Properties predicted by machine learning for known or invented materials

Within ML-r2SCAN+rVV10, a stack of two LuS₃ monolayers (remark: this method failed a lab check) is found to have a work of separation W_sep of 0.35 J/m². lanthanum-silicon amorphous alloy (61 at.% La and 39 at.% Si, 2.757 g/cm3) was studied in ML-r2SCAN+rVV10 (remark: a learned potential made the glass), where its Young's modulus equals 68 GPa. Within ML-r²SCAN, CePdSn in Pnma is found to have an estimated band gap Eg of 0.0 eV. Within ML-r²SCAN, PRe₂C₂ in P6₃/mmc is found to have an incompressibility of 323 GPa. PbC₄O₄ (lead squarate) in I4/mcm was studied in ML-r²SCAN, where its r2SCAN high-frequency relative permittivity equals 4.1. a-Si-Ti-Ta-O (cation ratio Si:Ti:Ta = 41:36:23) was studied in ML-HSE06 (remark: a learned potential made the glass), where its estimated band gap including tail states equals 4.5 eV. Within ML-r2SCAN with HSE06 band edges, RhAs on 6H-SiC(0001) (remark: this method failed a lab check) is found to have an Ec − EF at the interface of 1.1 eV. Within ML-r2SCAN and r2SCAN+rVV10, K₃Al₂Ge₅AuSO₁₃ in Cc is found to have a static dielectric constant ε0 of 7. Within ML-HSE06 with spin–orbit coupling, Hg0.5Cd0.5Se/InAs0.3125P0.6875 on InP(001) (remark: this method failed a lab check) is found to have an Ec(InAs₀.₃₁₂₅P₀.₆₈₇₅) - Ec(Hg₀.₅Cd₀.₅Se) of 0.7 eV. ScPt₃(100) (Pm3̄m) grown on InF₃(112̄0) (R3̄c) was studied in ML-r2SCAN+rVV10 (remark: this method failed a lab check), where its W_sep equals 2.0 J/m². Within ML-r2SCAN+U, Zn₈CoCu₇Ag₁₆F₄₈ in P4/mmm is found to have a ΔEf of -1.8 eV atom⁻¹. amorphous Se23Te53As24 was studied in ML-r2SCAN with HSE06's shift (remark: a learned potential made the glass; this method failed a lab check), where its estimated Tauc bandgap Eg equals 0.7 eV.